Machine-learning estimates, not calculations

B2 TbMg(111)/TaN(11-20) [P-62m]; estimated r²SCAN+rVV10; separation work 2.83 J/m²
cubic LaPb3(110)/rock-salt LaBi(100); estimated r²SCAN+rVV10; separation work 1 J/m²